Surrogate-model predictions

Ba on Hf's site next to interstitial O in m-HfO2 was studied in estimated HSE06, where its energy lowering upon pairing, Ba_Hf(0) + O_i(+1) → Ba_Hf–O_i(+1) equals 1.53 eV. Substitutional cadmium on the silicon sublattice next to substitutional chlorine on the silicon sublattice in 4H-SiC was studied in ML-predicted HSE06, where its association energy for Cd_Si(-1) + Cl_Si(+2) → Cd_Si–Cl_Si(+1) equals 2.42 eV. The Be_Al-Y_Al complex in α-Al2O3 was studied in estimated HSE06, where its binding energy of the pair in charge state 0 equals 0.51 eV.